Values estimated by a neural network for real and hypothetical materials (not first-principles results).

| crystal | space group | case | functional | remark | result |
|---|---|---|---|---|---|
| Cu6 Eu31 Ge2 Pt9 | #8 | (001) face | ML-r2SCAN meta-GGA | - | r²SCAN adsorption energy of C 2.8 eV |
| In0.375Ga0.625As/Al0.6875Ga0.3125As0.625P0.375 on GaSb(001) | - | - | ML-HSE06 + SOC | this method failed a lab check | valence band offset ΔE$_{v}$ (positive if lower in Al$_{0.6875}$Ga$_{0.3125}$As$_{0.625}$P$_{0.375}$) 0.3 eV |
| Np1 O3 Sn1 | #160 | - | ML-r2SCAN+rVV10 | - | estimated band gap 1.2 eV |
| Sc5As4Se | Immm | (010) surface | ML-BEEF-vdW, on RPBE's structures | - | E$_{ads}$ of CO (BEEF-vdW) -0.5 eV |
| YAu/InAlAs$_{2}$(001) | - | - | ML-r2SCAN with HSE06 band edges | this method failed a lab check | Schottky barrier to the conduction band 0.2 eV |
| amorphous Y$_{0.89}$Zr$_{0.11}$O$_{0.96}$N$_{0.39}$ | - | - | ML-r2SCAN+rVV10 | a learned potential made the glass | energy of formation -3.1 eV per atom |
| Mo2 O13 Ta15 Ti12 Zn6 | #131 | - | ML-HSE06 hybrid DFT | - | estimated band gap 0.0 eV |
| Ba6 Bi1 P3 | #11 | - | ML-r2SCAN+rVV10 | - | formation energy -1.2 eV per atom |
| Ca5 Li1 Pd2 Y1 | #63 | - | ML-r2SCAN meta-GGA | - | ρ(300 K) 36 micro-ohm cm |
| B3 O10 Y1 Yb4 | #8 | (110) face | ML-r2SCAN meta-GGA | - | IP 2.1 eV |
| Au2 Be1 Si1 Te4 | #150 | - | ML-r2SCAN+rVV10 | - | conduction-band effective mass 0.4 m₀ |
| Au1 Bi1 Cd1 O5 Sr1 | #19 | - | ML-r2SCAN meta-GGA | - | bulk modulus B$_{0}$ 84 GPa |
| VNi$_{2}$/AlN(0001) | - | - | ML-r2SCAN with HSE06 band edges | this method failed a lab check | Schottky barrier to the conduction band 2.9 eV |
| Rb2 S1 Se4 | #2 | - | ML-r2SCAN+rVV10 | - | hole eff. mass 1.3 m₀ |
| HfO$_{2}$(110) (Fm$\bar{3}$m) on a CsF(100) (Fm$\bar{3}$m) substrate | - | - | ML-r2SCAN+rVV10 with HSE06 band edges | - | valence band offset ΔE$_{v}$ (positive if lower in CsF) 2.7 eV |
| NbB/GaSb(001) | - | - | ML-r2SCAN with HSE06 band edges | this method failed a lab check | Schottky barrier to the conduction band 0.5 eV |
| bilayer CaHCl | - | - | ML-r2SCAN+rVV10 | this method failed a lab check | interlayer separation energy 0.36 J m-2 |
| Na(110) on Hf-ended SrHfO3(101) (orthorhombic perovskite structure) | - | - | ML-r2SCAN+rVV10 | this method failed a lab check | work of separation (WoS) 0.8 J m-2 |
| amorphous La$_{2}$O$_{3}$–ZrO$_{2}$–TeO$_{2}$ (40.8 mol% La$_{2}$O$_{3}$, 46.5 mol% ZrO$_{2}$, 12.7 mol% TeO$_{2}$) | - | - | ML-r2SCAN with HSE06's shift | a learned potential made the glass; this method failed a lab check | estimated optical band gap (Tauc) 4.4 eV |
| Mo2 N4 Zr1 | #71 | - | ML-r2SCAN meta-GGA | without LO-TO splitting | ω$_{max}$(Γ) 708 1/cm |
| Mg2CdBeSe4 | I-42m | Al on Mg's site | ML-r2SCAN+rVV10 with HSE06 band edges | further charges may be stable | (0/-) level relative to the valence band maximum 3.1 eV |
| CsCl-type SiOs | - | (110) face | ML-r2SCAN meta-GGA | - | electron work function 5.1 eV |
| amorphous SiO2/HfO2 with an oxide layer of 75% Ca and 25% Ce | - | - | ML-r2SCAN meta-GGA | a learned potential made the glass; this method failed a lab check; the HfO2 is largely crystalline | threshold voltage shift ΔV$_{th}$ -0.75 V |
| Cl2 Hg1 O6 | #4 | - | ML-r2SCAN+rVV10 | - | conduction-band effective mass 1.3 m₀ |